Machine-learning estimates, not calculations

Crystal & Functional & Remark & Work of separation [J/m²] \\
\hline
ZnTe(110) (F$\bar{4}$3m)/KI(110) (Fm$\bar{3}$m) interface & ML-estimated r2SCAN+rVV10 & - & 0.2 \\
ScB$_{2}$(11$\bar{2}$0) (P6/mmm)/SiO$_{2}$(110) (I$\bar{4}$2d) interface & ML-estimated r2SCAN+rVV10 & this method failed a lab check: work of separation & 2.49 \\
F-43m CuCl(110) on I-42d CuInS2(110) & ML-estimated r2SCAN+rVV10 & - & 0.89 \\
Ti$_{6}$O(0001) (P$\bar{3}$1c)/PdGe(101) (Pnma) interface & ML-estimated r2SCAN+rVV10 & - & 3.82 \\